Machine-learning estimates, not calculations

Cs₂S₃ (110)/Cu₂MgSiSe₄ (010) / estimated r²SCAN+rVV10 / separation work 0.39 J/m²
PdCoO₂ (011̄2)/InAs (110) / estimated r²SCAN+rVV10 (remark: this method failed a lab check: work of separation) / separation work 1.18 J/m²
Ni₃Se₂ (011̄2)/CoSi (110) / estimated r²SCAN+rVV10 / separation work 2.08 J/m²
LuIr₂ (100)/Cd₂GeAs₄ (001) / estimated r²SCAN+rVV10 (remark: this method failed a lab check: work of separation) / separation work 2.83 J/m²
CrO₂ (100)/MoP (101̄1) / estimated r²SCAN+rVV10 / separation work 2.51 J/m²
I4/mcm Ir3Si(001) on Pnma Ir3Si4(100) / estimated r²SCAN+rVV10 / separation work 4.61 J/m²
Pt (100)/Ba₃V₂O₈ (011̄5) / estimated r²SCAN+rVV10 (remark: this method failed a lab check: work of separation) / separation work 1.16 J/m²
PdSb₂ (110)/TaB₂ (101̄2) / estimated r²SCAN+rVV10 / separation work 2.72 J/m²
P6222 NbSi2(10-10) on P4/mmm NbIr(101) / estimated r²SCAN+rVV10 / separation work 4.1 J/m²
Ir (001) on Li₂O (111) (antifluorite structure) / estimated r²SCAN+rVV10 (remark: this method failed a lab check: a work of adhesion's change between two substrates) / ideal work of separation (W_sep) 1.06 J/m²
Sn (110)/LaOF (001) / estimated r²SCAN+rVV10 (remark: this method failed a lab check: work of separation) / separation work 0.6 J/m²
ZnAl₂Te₄ (100)/LaCuO₂ (011̄2) / estimated r²SCAN+rVV10 / separation work 0.26 J/m²
HfB₂ (101̄1)/Ti₂AlC (0001) / estimated r²SCAN+rVV10 / separation work 4.21 J/m²
ThNiSn (110)/Rb₂S₅ (001) / estimated r²SCAN+rVV10 / separation work 2.2 J/m²
Ni(001) on Y2O3(110) (bixbyite structure) / estimated r²SCAN+rVV10 (remark: this method failed a lab check: a work of adhesion's change between two substrates) / ideal work of separation (W_sep) 1.66 J/m²
Pm-3m NbRh3(110) on Fm-3m Yb(100) / estimated r²SCAN+rVV10 / separation work 3.52 J/m²
HoRh (110)/LaBi (100) / estimated r²SCAN+rVV10 / separation work 1.64 J/m²
Cu₂GeS₃ (010)/CaCd₂Sb₂ (0001) / estimated r²SCAN+rVV10 / separation work 0.6 J/m²
FeNi₃ (100)/ZnAs₂ (100) / estimated r²SCAN+rVV10 (remark: this method failed a lab check: work of separation) / separation work 2.31 J/m²
P63/mmc MnSb(10-11) on I4/m Ti5Se4(100) / estimated r²SCAN+rVV10 / separation work 1.07 J/m²
Rh (100)/KTbS₂ (101̄4) / estimated r²SCAN+rVV10 (remark: this method failed a lab check: work of separation) / separation work 1.86 J/m²
C2/m Ni3Sn4(20-1) on P4/nmm CaHI(001) / estimated r²SCAN+rVV10 (remark: this method failed a lab check: work of separation) / separation work 0.28 J/m²
I4/mmm HfH2(101) on Pnma IrGe(001) / estimated r²SCAN+rVV10 / separation work 3.15 J/m²
Pnma ThSe2(100) on Fm-3m PbSe(110) / estimated r²SCAN+rVV10 / separation work 0.31 J/m²